# Machine-learning estimates for known or invented materials (not simulated directly)

Within ML-r2SCAN+rVV10 with HSE06 band edges, R-3m Sb(0001) on P42/mnm MgF2(100), fit 4 (remark: this method failed a lab check) is found to have an electron barrier of 2.44 eV.
Au5Co2Cu in Pmmm was studied in ML-r²SCAN, where its predicted band gap equals 0.00 eV.
Fe5K7S10 in C2/c was studied in ML-r2SCAN and r2SCAN+rVV10, where its static dielectric constant equals 9.2.
Within ML-r2SCAN with HSE06 band edges, Tl vacancy in TlLaSn3Se5 in R3m (remark: further charges may be stable) is found to have a transition level above valence band (0/-1) of 0.00 eV.
the ScLa3Ge2 (001) surface in Immm was studied in ML-r²SCAN, where its work function equals 2.36 eV.
the Hf2Ca3O7 (110) surface in I4/mmm was studied in ML-r²SCAN, where its ionization energy equals 6.01 eV.
Sn on Y's site in Y6Sc6Sn5S28 in P2 (in the growth that favours it most) was studied in ML-r2SCAN+rVV10 with HSE06 band edges (remark: further charges may be stable), where its formation energy with Fermi level in mid gap equals 0.53 eV.
amorphous Sn54Co46 oxynitride with 71% N was studied in ML-r2SCAN with HSE06's shift (remark: a learned potential made the glass; this method failed a lab check), where its predicted Tauc gap equals 1.94 eV.
Al3Be9Sc in I4/mcm was studied in ML-r²SCAN, where its plasma frequency equals 4.61 eV.
Within ML-r2SCAN+rVV10, KBZr2H6 in P2_1 is found to have a shear modulus of 38.2 GPa.
Within ML-r²SCAN, Ni3Li2Sr12Ba14C4 in P-3m1 is found to have a phonon-limited resistivity at 300 K of 79 μΩ cm.
BaHgSb24Os8 in C2 was studied in ML-GGA-PBEsol, where its shear modulus equals 62 GPa.
FeCr3Mn2As10 in P-1 was studied in ML-r²SCAN, where its predicted band gap equals 0.00 eV.
the InScTe3 (010) surface in Cmc2_1 was studied in ML-r2SCAN+rVV10, where its ionization energy equals 5.45 eV.
Within ML-r²SCAN, Ca3Nb2O18P4 in P-1 is found to have a static dielectric constant of 12.1.
Within ML-r²SCAN, Sc2Zr4Zn3 in P3m1 is found to have a plasma frequency of 1.76 eV.
Within ML-r2SCAN+rVV10, a-ZrO2-TiO2-SrO-Lu2O3 (17.9 mol% TiO2, 17.9 mol% SrO and 5.3 mol% Lu2O3, balance ZrO2) (remark: a learned potential made the glass) is found to have a density of 5.38 g/cm³.
a-Si0.86C0.14 (2.174 g/cc) was studied in ML-r²SCAN (remark: a learned potential made the glass), where its static dielectric constant equals 16.8.
Within an ML model of an optimally tuned hybrid with spin-orbit coupling, CaSr2O3 in Immm is found to have a predicted band gap of 5.86 eV.
Within ML-r2SCAN with HSE06 band edges, a Pd2Ga/aluminum nitride (000-1) stack (remark: this method failed a lab check) is found to have an electron barrier of 3.65 eV.
Sr vacancy (Va_Sr) diffusion in Al4Sr3O9 in Pc (ion charge: 1, path: the easiest) was studied in ML-HSE06 on a learned potential's paths, where its migration barrier equals 1.58 eV.
HgCu9K3TeSe6 in R-3c was studied in ML-HSE, where its electronic permittivity equals 6.01.
The (310) surface of Sc2Ru3 in P4/m was studied in ML-r²SCAN, where its work function equals 3.87 eV.
C24H20Cl2P2O4 in Cmcm was studied in ML-r2SCAN+rVV10, where its electron effective mass equals 4.9 electron masses.
Within an ML model of a dielectric-dependent hybrid with spin–orbit coupling, NaTaO3/CaTiO3 on Ba0.5Pb0.5TiO3(001) (remark: this method failed a lab check) is found to have an electron barrier from the first layer into the second of -0.21 eV.
Within ML-HSE, SbSi15F64 in P-43m is found to have a predicted band gap of 2.36 eV.
a-Si0.92Mg0.08O1.35N0.38 was studied in ML-r²SCAN (remark: a learned potential made the glass), where its static dielectric constant equals 5.23.
InAs/In0.5Al0.5As0.9375Sb0.0625 on GaSb(001) was studied in ML-HSE06 with spin–orbit coupling (remark: this method failed a lab check), where its hole barrier from the first layer into the second equals 0.04 eV.
the WIn4O5 (111) surface in P2_1/c was studied in ML-r2SCAN+rVV10, where its work function equals 4.00 eV.
Within ML-r²SCAN, ZnMg2CaBa2O6 in P4/mmm (remark: without LO-TO splitting) is found to have a highest zone-center phonon of 695 cm⁻¹.
a-Si0.58Al0.42O0.9N0.6 was studied in ML-r²SCAN (remark: a learned potential made the glass), where its formation energy equals -2.17 eV/atom.
La4BiNTe in Cmcm was studied in ML-r²SCAN, where its shear modulus equals 27.8 GPa.